Estimated by a model fitted to DFT

estimated HSE06 run on zinc-blende ZnSe, nearest-neighbor pair of substitutional Nb on the Zn sublattice and an Ag_Zn substitution finished: reaction energy gain for Ag_Zn(-1) + Nb_Zn(+1) → Ag_Zn–Nb_Zn(0) = 0.46 eV
estimated r2SCAN run on HfO2 (space group Pca21), Au migration by the interstitial mechanism, polar orthorhombic, charge 0 finished: activation energy for migration = 1.27 eV
estimated HSE06 run on alpha-quartz GeO2 (space group P3121), Ni_Ge substitutional defect with a single Mg atom replacing Ge as its nearest neighbour finished: binding energy (positive if they attract) (Mg_Ge(-1) + Ni_Ge(0) → Mg_Ge–Ni_Ge(-1)) = 1.38 eV
surrogate HSE06 run on SiC, -2 state of the S interstitial, 3C finished: migration enthalpy = 1.87 eV